{"formula": "rubidium hexabromopalladate (Rb2PdBr6)", "sg": "Fm-3m", "xc": "ML-r²SCAN+rVV10", "predicted energy gap [eV]": 0.65}
{"formula": "Ru16Sn12YZr3", "sg": "Pmmm", "xc": "ML-r2SCAN", "predicted energy gap [eV]": 0.00}